Machine-learning estimates, not calculations

ML-predicted r2SCAN+rVV10 run on L12-ordered CuAu3(111)/orthorhombic TlAgTe(101) interface (remark: this method failed a lab check: work of separation) finished: work of separation W_sep = 1.12 J/m²
ML-predicted r2SCAN+rVV10 run on orthorhombic SrSn(010)/inverse perovskite K3AuO(110) interface (remark: this method failed a lab check: work of separation) finished: work of separation W_sep = 0.71 J/m²
ML-predicted r2SCAN+rVV10 run on cubic LaMg2(100)/tetragonal Ba2ZrO4(001) interface (remark: this method failed a lab check: work of separation) finished: work of separation W_sep = 1.31 J/m²
ML-predicted r2SCAN+rVV10 run on hexagonal SrP(10-10)/orthorhombic BaZnF4(010) interface finished: work of separation W_sep = 0.94 J/m²
ML-predicted r2SCAN+rVV10 run on zircon-type YVO4(100)/tetragonal CuBSe2(101) interface finished: work of separation W_sep = 0.59 J/m²
ML-predicted r2SCAN+rVV10 run on R-3m Sb2Te2Se(0001) on F-43m InP(111)B finished: work of separation W_sep = 0.33 J/m²
ML-predicted r2SCAN+rVV10 run on P-3m1 MgCl2(0001) on I41/amd TaBO4(100) finished: work of separation W_sep = 0.25 J/m²
ML-predicted r2SCAN+rVV10 run on pyrochlore Bi2Ir2O7(111)/monoclinic NdCuS2(001) interface (remark: this method failed a lab check: work of separation) finished: work of separation W_sep = 1.58 J/m²
ML-predicted r2SCAN+rVV10 run on tetragonal Ta3B2(100)/scheelite-type SrZnF4(101) interface (remark: this method failed a lab check: work of separation) finished: work of separation W_sep = 2.17 J/m²
ML-predicted r2SCAN+rVV10 run on B2 PrHg(110)/cubic LaMg(100) interface finished: work of separation W_sep = 1.61 J/m²
ML-predicted r2SCAN+rVV10 run on cubic Rb2Se(110)/hexagonal YSF(10-10) interface finished: work of separation W_sep = 0.63 J/m²
ML-predicted r2SCAN+rVV10 run on orthorhombic CaSnO3(100)/α-CaF2(110) interface finished: work of separation W_sep = 1.22 J/m²
ML-predicted r2SCAN+rVV10 run on hexagonal Ta4AlC3(0001)/tetragonal BaS3(101) interface (remark: this method failed a lab check: work of separation) finished: work of separation W_sep = 2.3 J/m²
ML-predicted r2SCAN+rVV10 run on hexagonal Pr(0001)/hexagonal MoS2(0001) interface (remark: this method failed a lab check: work of separation) finished: work of separation W_sep = 1.43 J/m²
ML-predicted r2SCAN+rVV10 run on cubic Mo3Ge(100)/rhombohedral BaGeF6(10-10) interface (remark: this method failed a lab check: work of separation) finished: work of separation W_sep = 0.87 J/m²
ML-predicted r2SCAN+rVV10 run on body-centered cubic Li(110)/hexagonal BaAgP(10-12) interface (remark: this method failed a lab check: work of separation) finished: work of separation W_sep = 1.12 J/m²
ML-predicted r2SCAN+rVV10 run on I-4 Ni3P(110) on Pm-3m SrTiO3(100) (remark: this method failed a lab check: work of separation) finished: work of separation W_sep = 1.29 J/m²
ML-predicted r2SCAN+rVV10 run on Pnma PtGe(001) on Cmc21 Bi2GeO5(100) (remark: this method failed a lab check: work of separation) finished: work of separation W_sep = 1.27 J/m²
ML-predicted r2SCAN+rVV10 run on TiSi2(010) [Fddd]/orthorhombic Cu2GeTe3(010) interface finished: work of separation W_sep = 1.54 J/m²
ML-predicted r2SCAN+rVV10 run on R-3m Sr2NBr(0001) on F-43m ZnSe(111)A finished: work of separation W_sep = 0.86 J/m²
ML-predicted r2SCAN+rVV10 run on La(001) on Nb2O5(100) (B-type pentoxide structure) (remark: this method failed a lab check: a work of adhesion's change between two substrates) finished: work of separation W_sep = 2.56 J/m²
ML-predicted r2SCAN+rVV10 run on CoAl(110) on Ti-ended TiB2(0001) (aluminium diboride structure) (remark: this method has passed no lab check, and failed one on pairs that react) finished: work of separation W_sep = 4.88 J/m²
ML-predicted r2SCAN+rVV10 run on hexagonal V2AlC(0001)/trigonal ZrTe2(0001) interface finished: work of separation W_sep = 1.84 J/m²
ML-predicted r2SCAN+rVV10 run on cubic SrMg(110)/tetragonal SrS2(001) interface (remark: this method failed a lab check: work of separation) finished: work of separation W_sep = 2.46 J/m²